Machine-learning estimates, not calculations

compound  functional  remark  W_sep [J m-2]
MgPSe3(0001) with an Au(111) overlayer  ML-estimated r²SCAN+rVV10  this method failed a lab check: work of separation  0.5
TiCoSb(110) with a CuBr(110) overlayer  ML-estimated r²SCAN+rVV10  -  1.6
film of Ni(111) on YTaO4(010)  ML-estimated r²SCAN+rVV10  this method failed a lab check: a work of adhesion's change between two substrates  1
film of TiN(001) on SnO2-ended BaSnO3(001)  ML-estimated r²SCAN+rVV10  this method failed a lab check: a work of adhesion's change between two substrates  2.1
Fe(110) with a Sn(100) overlayer  ML-estimated r²SCAN+rVV10  -  2.9
Mg2Ge(110) with an YScO3(100) overlayer  ML-estimated r²SCAN+rVV10  -  1.3
IrO2(110) with a Ti3SiC2(0001) overlayer  ML-estimated r²SCAN+rVV10  -  5.7
Fm-3m Pb(111) on R-3m TlBiS2(0001)  ML-estimated r²SCAN+rVV10  this method failed a lab check: work of separation  0.4